compound & functional & remark & mass density ρm [g/cm3] \\
\hline
amorphous Sb36S33Se31 & ML-r2SCAN+rVV10 & a learned potential made the glass & 4.57 \\
amorphous Sn86Ba14 oxide & ML-r2SCAN+rVV10 & a learned potential made the glass & 6.29 \\
amorphous Fe64Te36 oxide & ML-r2SCAN+rVV10 & a learned potential made the glass & 5.22 \\
a-Hf0.77Al0.23O1.565N0.213 & ML-r2SCAN+rVV10 & a learned potential made the glass & 8.55 \\
amorphous Zn79Zr21 oxynitride with 72% N & ML-r2SCAN+rVV10 & a learned potential made the glass & 5.55 \\
a-(WO3)0.39(TeO2)0.35(PbO)0.26 & ML-r2SCAN+rVV10 & a learned potential made the glass & 6.74 \\
amorphous Mo39Ga38Hf16Ta7 oxide & ML-r2SCAN+rVV10 & a learned potential made the glass & 5.73 \\
amorphous Zn84Zr11Mg5 oxynitride with 28% N & ML-r2SCAN+rVV10 & a learned potential made the glass & 5.37 \\
a-Ga32Te43Se25 & ML-r2SCAN+rVV10 & a learned potential made the glass & 5.15 \\
a-(Nb2O5)0.681(HfO2)0.319 & ML-r2SCAN+rVV10 & a learned potential made the glass & 4.94 \\
amorphous Sb76Ti17Al7 oxide & ML-r2SCAN+rVV10 & a learned potential made the glass & 5.33 \\
a-W0.75Hf0.25O1.127N1.082 & ML-r2SCAN+rVV10 & a learned potential made the glass & 8.49 \\